Surrogate-model predictions

[ML-predicted r2SCAN+rVV10] Ni2B(101) covered by Ba(110) (remark: this method has passed no lab check, and failed one on pairs that react): ideal work of separation = 2.48 J/m2
[ML-predicted r2SCAN+rVV10] Cmcm CaAg(111)/Cmc2_1 MoP2(010) stack: ideal work of separation = 1.79 J/m2
[ML-predicted r2SCAN+rVV10] Pt-ended PtCoO2(0001) covered by CuPd(110) (remark: this method has passed no lab check, and failed one on pairs that react): ideal work of separation = 4.88 J/m2
[ML-predicted r2SCAN+rVV10] I4/mmm TiAl3(001) on Pnnm PtGe2(010): ideal work of separation = 2.94 J/m2
[ML-predicted r2SCAN+rVV10] Fd-3m La2Hf2O7(110)/F-43m HfPdSn(110) stack: ideal work of separation = 1.29 J/m2
[ML-predicted r2SCAN+rVV10] I4/mcm V5Si3(110) on Ibam Ba2ZnAs2(010) (remark: this method failed a lab check: work of separation): ideal work of separation = 1.61 J/m2
[ML-predicted r2SCAN+rVV10] P6/mmm YSi2(10-11) on Pm-3m Sr3BiN(110) (remark: this method failed a lab check: work of separation): ideal work of separation = 0.73 J/m2
[ML-predicted r2SCAN+rVV10] Pm-3m NiAl(110)/P6_3/mmc ScTe(10-10) stack: ideal work of separation = 0.99 J/m2
[ML-predicted r2SCAN+rVV10] Fm-3m YSe(100)/Pm-3m Ca3SnO(110) stack (remark: this method failed a lab check: work of separation): ideal work of separation = 0.54 J/m2
[ML-predicted r2SCAN+rVV10] C2 Ni5Ge3(110)/Pm-3m SrHg(111) stack: ideal work of separation = 2.05 J/m2
[ML-predicted r2SCAN+rVV10] Fm-3m TiC(100)/Pnma YCuS2(100) stack (remark: this method failed a lab check: work of separation): ideal work of separation = 0.62 J/m2
[ML-predicted r2SCAN+rVV10] Sc2Si2O7(110) covered by Sr(111) (remark: this method failed a lab check: a work of adhesion's change between two substrates): ideal work of separation = 0.78 J/m2
[ML-predicted r2SCAN+rVV10] P4/nmm LaOF(100) on Ibam SiSe2(010): ideal work of separation = 0.34 J/m2
[ML-predicted r2SCAN+rVV10] Pm-3m FeNi3(111)/Fm-3m La(111) stack: ideal work of separation = 3.5 J/m2
[ML-predicted r2SCAN+rVV10] P21/c Co2Al9(001) on I-4m2 KGa3(112) (remark: this method failed a lab check: work of separation): ideal work of separation = 1.81 J/m2
[ML-predicted r2SCAN+rVV10] Fd-3m YRh2(111)/Fm-3m CoSi2(110) stack: ideal work of separation = 3.42 J/m2